Estimates for ideal, clean interfaces

Formula  Functional  Remark  W_sep [J m⁻²]
PaIr3(100) deposited on MgAl2O4(100)  ML-predicted r2SCAN+rVV10  this method failed a lab check: work of separation  2.94
Fm-3m K2S(110) on Ima2 Ca2Al2O5(010)  ML-predicted r2SCAN+rVV10  -  1.16
Pb(100) deposited on Pd16S7(110)  ML-predicted r2SCAN+rVV10  -  2.09
Al(110) deposited on NiFe2O4(100) [spinel (110)]  ML-predicted r2SCAN+rVV10  this method failed a lab check: work of separation  2.42
Cu3Al(100) deposited on Si2N2O(010)  ML-predicted r2SCAN+rVV10  this method failed a lab check: work of separation  1.98
NiSb(10-10) deposited on SnS(100)  ML-predicted r2SCAN+rVV10  this method failed a lab check: work of separation  0.41
WSi2(001) deposited on Ti8C5(0001)  ML-predicted r2SCAN+rVV10  -  4.83
Ni2Ge(100) deposited on Y2C(10-14)  ML-predicted r2SCAN+rVV10  -  3.17
AlInAs2(100) [zincblende (110)] deposited on Bi2Sn2O7(110)  ML-predicted r2SCAN+rVV10  -  1.04
NbGa3(001) deposited on MgSiAs2(101)  ML-predicted r2SCAN+rVV10  this method failed a lab check: work of separation  1.71
Cmcm YGe(010) on Fm-3m LaS(100)  ML-predicted r2SCAN+rVV10  -  1.14
RuO2(100) deposited on Ta3B2(100)  ML-predicted r2SCAN+rVV10  -  4.49
Al3Sc(111) on a Ti2N(110) substrate  ML-predicted r2SCAN+rVV10  this method has passed no lab check, and failed one on pairs that react  2.96
ErAs(100) deposited on GaGeTe(0001)  ML-predicted r2SCAN+rVV10  this method failed a lab check: work of separation  0.37
Fd-3m ZrMo2(110) on Cmcm TiSi2(021)  ML-predicted r2SCAN+rVV10  -  4.52
LiF(100) deposited on RbPrSe2(10-11)  ML-predicted r2SCAN+rVV10  -  0.22
Pt3Sn(111) on a KTaO3(110) substrate  ML-predicted r2SCAN+rVV10  this method failed a lab check: a work of adhesion's change between two substrates  0.72
Mo(110) on a CeO2(111) substrate  ML-predicted r2SCAN+rVV10  this method failed a lab check: a work of adhesion's change between two substrates  2.63
RuSb2(110) deposited on YBO3(100)  ML-predicted r2SCAN+rVV10  -  0.75
CuZn(110) on an IrO2(100) substrate  ML-predicted r2SCAN+rVV10  this method has passed no lab check, and failed one on pairs that react  2.7
ScTe(10-13) deposited on SrZn2As2(0001)  ML-predicted r2SCAN+rVV10  this method failed a lab check: work of separation  1.26
Pt(001) on a VB(111) substrate  ML-predicted r2SCAN+rVV10  this method has passed no lab check, and failed one on pairs that react  4.92
InTaO4(010) deposited on LaAsTe(001)  ML-predicted r2SCAN+rVV10  -  1.02
Pm-3m ScAl3(100) on I41/a BaWO4(001)  ML-predicted r2SCAN+rVV10  this method failed a lab check: work of separation  1.06
HoRh(111) deposited on Ag2BaGeS4(110)  ML-predicted r2SCAN+rVV10  this method failed a lab check: work of separation  2.39
Pd(001) on a NbN(110) substrate  ML-predicted r2SCAN+rVV10  this method has passed no lab check, and failed one on pairs that react  3.59
NiSb2(010) deposited on Zr2Ni(101)  ML-predicted r2SCAN+rVV10  -  2.97
PdTe(10-10) deposited on KPrO2(10-14)  ML-predicted r2SCAN+rVV10  this method failed a lab check: work of separation  0.54
P6/mmm HfB2(0001) on Pm-3m LaMg(100)  ML-predicted r2SCAN+rVV10  -  4.03
RbDyO2(10-14) deposited on Ba2ZnO3(001)  ML-predicted r2SCAN+rVV10  -  0.84
Pm-3m Ni3Ge(111) on R-3c CaCO3(0001)  ML-predicted r2SCAN+rVV10  this method failed a lab check: work of separation  0.71
AuSn(10-10) deposited on Cr3C2(101)  ML-predicted r2SCAN+rVV10  -  2.35